Estimates for ideal, clean interfaces

Formula	Theory	Remark	Work per unit area to separate the interface into two free surfaces [J/m2]
bcc Cr(110)/fcc Cu(100) stack	surrogate r2SCAN+rVV10	-	3.93
P42/mnm TiO2(101) on P21/c La2Si2O7(001)	surrogate r2SCAN+rVV10	-	1.58
body-centered cubic V(100)/tetragonal InGaAs₂(001) [zincblende (100)] stack	surrogate r2SCAN+rVV10	this method failed a lab check: work of separation	3.21
AlB2-type ThNi₂(101̄1)/hexagonal Mg(101̄0) stack	surrogate r2SCAN+rVV10	-	2.09